Approximate values: calculated results with some random noise added.

In the case of Fe migration by the interstitial mechanism in Si3N4 (P63/m, β-phase, charge 0, unpaired electrons: 2), the migration energy (Em) parallel to [0 0 1] from approximate DFT (r2SCAN) is 0.36 eV.
As for lithium interstitial migration in tetragonal ZrO2 (P42/nmc, no. 137, charge state +1) (remark: The r2SCAN search in the smaller supercell gave a path whose top lies 1.9 eV above this path's highest saddle in that same cell; r2SCAN's barrier changed by +1.64 eV from the smaller supercell to the larger, so it may not be converged in the cell's size; With this defect the whole of the smaller supercell can distort from the tetragonal structure, and fall in r2SCAN by 0.6 eV), the barrier to long-range migration in three dimensions with approximate DFT (r2SCAN) comes out at 2.07 eV.
For hydrogen interstitial migration in bcc W (Im-3m, no. 229), we find the approximate DFT (r2SCAN) barrier to long-range migration in three dimensions to be about 0.23 eV.
The predicted migration energy (Em) parallel to [0 1 0] for oxygen interstitial migration in orthorhombic NiSi (Pnma, no. 62), using approximate DFT (r2SCAN), is about 0.66 eV.
Entry for diffusion of the Nb_Hf-V_Hf complex in polar orthorhombic HfO2 (Pca21, no. 29, charge state -3) (remark: The r2SCAN search in the smaller supercell gave a path whose top lies 0.3 eV above this path's highest saddle in that same cell): approximate hybrid DFT (HSE06) migration energy (Em) parallel to [0 0 1] = about 2.4 eV.
If you need the (0 0 1) in-plane migration barrier for tin interstitial migration in wurtzite ZnO (P63mc, no. 186, charge state +4) (remark: r2SCAN's barrier changed by +0.32 eV from the smaller supercell to the larger, so it may not be converged in the cell's size; In r2SCAN another form that isn't compact lies up to 0.3 eV below the one that the barrier counts from), approximate DFT (r2SCAN) gives about 1.59 eV.
We report the approximate DFT (r2SCAN) migration energy (Em) parallel to [0 0 1] for Sb migration by the interstitial mechanism in Si2N2O (Cmc21, orthorhombic, charge +1) as 1.0 eV.
Result for diffusion of the Re_Ta-V_Ta complex in rock salt TaC (Fm-3m, no. 225) (remark: The lowest form has the vacancy as far from the guest as the definition allows, so they may repel, and be kept together only by the definition), approximate DFT (r2SCAN) level, barrier to long-range migration in three dimensions: about 4.7 eV.
For the barrier to long-range migration in three dimensions of S migration by the vacancy mechanism in BN (F-43m, zinc-blende, on N's site, paired with a vacancy of N, charge +2), approximate DFT (r2SCAN) yields about 7.85 eV.
